Formula & Symmetry & Method & Birefringence Δn at 589 nm \\
\hline
tetragonal CuF6OTl2 & #139 & ML-r2SCAN shifted to the HSE06 gap & 0.12 \\
trigonal barium titanium tantalum oxide (BaTiTa2O8) & #164 & ML-r2SCAN shifted to the HSE06 gap & 0.05 \\
monoclinic BaMn2O14P4 & #15 & ML-r2SCAN+U shifted to the HSE06 gap & 0.10 \\
TlUS2Cl & P1 & ML-r2SCAN+rVV10 shifted to the HSE06 gap & 0.3 \\
rhombohedral InS2SbSe & #160 & an ML model of an independent-particle absorption spectrum (r2SCAN+rVV10, shifted to HSE06's gap) & 0.5 \\
ZnInSbTe & Cc & ML-r2SCAN shifted to the HSE06 gap & 0.20 \\
orthorhombic BrInMoTe2 & #29 & ML-r2SCAN+rVV10 shifted to the HSE06 gap & 0.9 \\
monoclinic radium platinum arsenide (RaPt4As6) & #15 & ML-r2SCAN shifted to the HSE06 gap & 0.5 \\
rhombohedral aluminum fluoride (AlF3) & #167 & ML-r2SCAN+U shifted to the HSE06 gap & 0.0020 \\
orthorhombic LiNOZr & #59 & ML-r2SCAN+rVV10 shifted to the HSE06 gap & 0.4 \\
orthorhombic Ca2ClO4V & #57 & ML-r2SCAN shifted to the HSE06 gap & 0.04 \\
monoclinic sodium bismuth tin sulfide (Na3Bi3SnS8) & #15 & ML-r2SCAN shifted to the HSE06 gap & 0.4 \\
monoclinic magnesium nickel fluoride (MgNiF5) & #15 & ML-r2SCAN+U shifted to the HSE06 gap & 0.20 \\
tetragonal cadmium gallium sulfide (CdGa2S4) & #121 & ML-r2SCAN+rVV10 shifted to the HSE06 gap & 0.024 \\
rhombohedral Ga2MgS2Se2 & #146 & ML-r2SCAN+rVV10 shifted to the HSE06 gap & 0.03 \\
tetragonal strontium neodymium oxide (Sr3Nd2O6) & #139 & ML-r2SCAN shifted to the HSE06 gap & 0.04 \\